SrFeOsO6 (Pnma) by ML-r2SCAN+U => plasma energy 0.48 eV
Os₃Co₂Fe₈Zn₂₀ (P3, #143) by ML-DFT (r2SCAN) => plasma energy 2.62 eV
ordered Al₀.₅In₀.₅Pt₅ (Cm, #8) by ML-DFT (r2SCAN) => plasma energy 3.99 eV
Au₄SrCe (P6/mmm, #191) by ML-DFT (r2SCAN) => plasma energy 3.93 eV
Mg4Ag3In (P4/mmm) by ML-DFT (r2SCAN) => plasma energy 7.46 eV
Ga2Fe7Sn7Pt45 (P4/mmm) by ML-DFT (r2SCAN) => plasma energy 2.30 eV
SnTi₄Sb (P6̄m2, #187) by ML-DFT (r2SCAN) => ħω_p (r²SCAN) 2.06 eV
Bi₄Ga₂InSr₂ (Cmce, #64) by ML-DFT (r2SCAN) => plasma energy 3.70 eV
Bi₂PtPdBa (P2₁/m, #11) by ML-DFT (r2SCAN) => plasma energy 3.87 eV
SrCa3Cr4Te8O4 (P1) by ML-DFT (r2SCAN) => plasma energy 1.71 eV
Al₂Pd₂Ir (R3̄, #148) by ML-DFT (r2SCAN) => plasma energy 4.38 eV
AlBeCo₂ (Fm3̄m, #225) by ML-DFT (r2SCAN) => plasma energy 5.81 eV
Y₂PtNiBa (P4/nmm, #129) by ML-DFT (r2SCAN) => plasma energy 2.85 eV
Nb2AuGa3 (P63/mmc) by ML-DFT (r2SCAN) => plasma energy 2.53 eV
CoZr₆C₄ (Cmcm, #63) by ML-DFT (r2SCAN) => plasma energy 2.36 eV
Pd₃Fe₃Mn₂ (P4̄m2, #115) by ML-DFT (r2SCAN) => plasma energy 4.46 eV
Ca3Pd7Au2 (R-3m) by ML-DFT (r2SCAN) => plasma energy 3.22 eV
Ca7GePt6 (P4/n) by ML-DFT (r2SCAN) => plasma energy 2.47 eV
In₂ZnAu₉ (Pmn2₁, #31) by ML-DFT (r2SCAN) => plasma energy 6.61 eV
Ce5Ga2Se2 (Cmce) by ML-r2SCAN+rVV10 => plasma energy 1.23 eV
Zn₅Ag₇ (P1̄, #2) by ML-DFT (r2SCAN) => plasma energy 7.53 eV
La6Zn6Sb2Rh5 (C2) by ML-r2SCAN, from the Fermi surface => mean plasma energy ħω_p 2.26 eV
Ir₆LaSb₄ (P6̄m2, #187) by ML-DFT (r2SCAN) => plasma energy 2.84 eV
LiNi4Al3 (P4/mmm) by ML-DFT (r2SCAN) => ħω_p (r²SCAN) 5.87 eV
Zn₅RhMn₂ (Pbam, #55) by ML-DFT (r2SCAN) => plasma energy 4.12 eV
PtLaCa₂Ba (P4/mmm, #123) by ML-DFT (r2SCAN) => plasma energy 2.51 eV
Ag₂ReNa₆ (Cmcm, #63) by ML-r2SCAN, from the Fermi surface => mean plasma energy ħω_p 3.03 eV
Zn₂Cu₄La (I4/mmm, #139) by ML-DFT (r2SCAN) => plasma energy 4.86 eV
Ga₄Au₄Y₃ (P6̄2m, #189) by ML-DFT (r2SCAN) => plasma energy 3.75 eV
Pb₆Rh₃Eu₃Se₂O (Pmm2, #25) by ML-DFT (r2SCAN) => plasma energy 1.95 eV
Ni5Ga2As (Cmmm) by ML-DFT (r2SCAN) => plasma energy 3.82 eV
PdV₄TiSe₁₂ (R3̄m, #166) by ML-r2SCAN+rVV10 => plasma energy 1.82 eV